These calculated values have been blurred a little, so none is exact

We ran approximate HSE06 on a nearest-neighbor V_{O}–C_{O} pair in o-hafnium oxide in Pca2_1 (remark: the host may rearrange around C_O–v_O(+6); C_O–v_O(+6) may not be converged) and found that its transition level above valence band (+6/+3) is 2.6 eV.